Estimates, from a fitted model

Columns: ML-estimated band gap [eV]; ML-estimated thermal conductivity k [W/(cm K)]; ML-estimated heat of formation [eV/atom]
Sr2CN2Br2 | 4.7 0.0203 -1.57
AgCoTe2O6 | 2.8 0.0127 -1.05
InTbBa2S5 | 2.9 0.0095 -1.99
Fe2As2Se5 | 0.69 0.0284 -0.28
Y2(CN2)3 | 4.1 0.067 -0.83
Cd5Sb3S6I3Br4 | 2.2 0.0057 -0.63
Al3TmC3 | 1.2 0.096 -0.51
Cd0.79Zn0.21O | 2.5 0.0437 -1.41
Cs2SnBr0.6Cl5.4 | 4.2 0.0063 -1.77
FeN2Ti2S2 | 0.8 0.0466 -1.25
BaNb2Rb2S6 | 1.4 0.0085 -1.55
ZnLaRbTe3 [#63] | 2.0 0.0082 -1.28
FeGa2 | 0.34 0.0323 -0.16
Sb2Se0.4S2.6 | 1.5 0.0102 -0.28
TaIO2 | 2.0 0.0330 -2.34
CdSrSiSe4 | 2.9 0.0078 -1.14
BN0.9O0.1 [#216] | 5.8 1.07 -1.46
Rb1.9Cs0.1TaAgS4 | 2.8 0.0073 -1.15
Lu0.95Y0.05SI | 3.5 0.0189 -1.99
Fe0.97Al0.03F4 | 2.8 0.0253 -2.10
Ba0.23Sn0.77LiF3 | 4.7 0.0108 -2.92
SrCd2Sb1.92As0.08 | 0.38 0.0163 -0.55
Li5RbTe3 [#136] | 3.0 0.0191 -1.19
K3La0.99Y0.01P2O8 | 7.6 0.0169 -2.94